Surrogate-model predictions (not first-principles results).

We ran ML-r2SCAN shifted to the HSE06 gap on Ba2SrSn3O6 (P2/c, no. 13) and found that its direct optical absorption coefficient α at λ = 589 nm is 0.5 per μm.
We ran ML-r2SCAN+rVV10 shifted to the HSE06 gap on Ba6MnSn3S2O12 (R3m, no. 160) and found that its direct optical absorption coefficient α at λ = 589 nm is 0.1 per μm.
When La2H2IBr3 (P43212, no. 96) is calculated with ML-r2SCAN+rVV10 shifted to the HSE06 gap, the direct optical absorption coefficient α at λ = 589 nm is 0.0 per μm.
When Ba7SrLi8Hf4O20 (Cm, no. 8) is calculated with ML-r2SCAN shifted to the HSE06 gap, the direct optical absorption coefficient α at λ = 589 nm is 0.0 per μm.
When Fr2ZnUS4 (P2/m) is calculated with ML-r2SCAN+rVV10 shifted to the HSE06 gap, the direct optical absorption coefficient α at λ = 589 nm is 0.0 per μm.
We ran ML-r2SCAN shifted to the HSE06 gap on K3AgI6 (Pmc21, no. 26) and found that its direct optical absorption coefficient α at λ = 589 nm is 20.1 per μm.
We ran ML-r2SCAN shifted to the HSE06 gap on SrIr(PO4)2 (C2/m, no. 12) and found that its direct optical absorption coefficient α at λ = 589 nm is 2.3 per μm.
When Ba8Sb3As2I (P-1, no. 2) is calculated with ML-r2SCAN+rVV10 shifted to the HSE06 gap, the direct optical absorption coefficient α at λ = 589 nm is 16.1 per μm.
When Na6Sc2PaP3O16 (C2/m, no. 12) is calculated with ML-r2SCAN shifted to the HSE06 gap, the direct optical absorption coefficient α at λ = 589 nm is 0.0 per μm.
When Li3Be6AsP2H6 (C2, no. 5) is calculated with ML-r2SCAN shifted to the HSE06 gap, the direct optical absorption coefficient α at λ = 589 nm is 0.0 per μm.
We ran ML-r2SCAN shifted to the HSE06 gap on SrCd2H10RuPt (Immm, no. 71) and found that its direct optical absorption coefficient α at λ = 589 nm is 0.0 per μm.
We ran ML-r2SCAN shifted to the HSE06 gap on UP2O8At (C2/m, no. 12) and found that its direct optical absorption coefficient α at λ = 589 nm is 0.1 per μm.